Estimates, from a fitted model

# ML-estimated band gap [electron-volts]; ML-estimated average volume per atom [Å^3]
AsCsS4Sr: 2.87 29
BCl2NaO3Zn2: 6.17 18.7
CuGeSe2: 1.25 22
CaMg(MoO4)2 (I41/a): 4.31 12.5
Li4.8Mn0.2SO6: 3.21 10.2
NaI0.99Cl0.01: 5.83 34
Na3Gd3Ta6Ti2S13: 0.60 19.0
Hg3La4Rb2S14Sn2: 2.52 26
Bi2OsS3Se2: 0.53 23
tetragonal Ag3O8Ta (#121): 1.32 12.7
AgLiS3Zr: 1.86 19.4
Sr0.06Ca0.94MoO4: 4.46 13.2
Rb3Mg6Bi5: 0.15 33
BaMn2Cl2O2: 3.92 19.4
K0.15Rb0.85I: 5.64 49
Sr3F2.88Cl0.12BiO3: 3.73 17.2